crystal, space group, functional, shear sound velocity [km s⁻¹]
monoclinic ScLaSe3, C2/m, ML-r2SCAN+rVV10, 2.41
rhombohedral IrSm3O6, R-3, ML-DFT-r2SCAN, 2.34
BaSnO2, P21/c, ML-r2SCAN+rVV10, 2.02
cubic TcV4Li2SrO11, Pm-3m, ML-r2SCAN+U, 4.60
rhombohedral Rh3MnY2, R-3m, ML-DFT-r2SCAN, 2.49
orthorhombic RhPt2Ca2, Immm, ML-DFT-r2SCAN, 2.11
monoclinic BaSrC2O6, P2_1, ML-DFT-r2SCAN, 2.51
tetragonal ZnAg3, I4/mmm, ML-DFT-r2SCAN, 1.58
cubic SnGaPt6, Fm-3m, ML-DFT-r2SCAN, 2.00
orthorhombic AuAg2O2F2, Cmc2_1, ML-DFT-r2SCAN, 1.33
tetragonal Cr4SiTe, P4/mcc, ML-DFT-r2SCAN, 2.85
hexagonal Hf5La, P-62m, ML-DFT-r2SCAN, 1.92
tetragonal NiZn3Nb3Ge6As, P-4, ML-DFT-r2SCAN, 3.24
Ta6MnSi, Pm-3, ML-DFT-r2SCAN, 2.71
rhombohedral Mo12Si5, R-3c, ML-DFT-r2SCAN, 3.95
monoclinic TiCrS4, C2/m, ML-DFT-r2SCAN, 2.67
monoclinic YbNa3F7, Cm, ML-DFT-r2SCAN, 2.31
rhombohedral Mn3Si2, R-3m, ML-DFT-r2SCAN, 4.01
hexagonal ZnPdRhAu3Y3, P-6, ML-DFT-r2SCAN, 1.78
K6TeO6, R-3, ML-DFT-r2SCAN, 2.56
monoclinic AgIrY2, P2_1/m, ML-DFT-r2SCAN, 1.75
Mg3Al3Co2Cu2Pd18, R-3, ML-DFT-r2SCAN, 2.36
tetragonal SrY2CBi, P4/mmm, ML-DFT-r2SCAN, 2.76
orthorhombic Tc8Ga3GdSr6Ba2, Cmcm, ML-DFT-r2SCAN, 1.67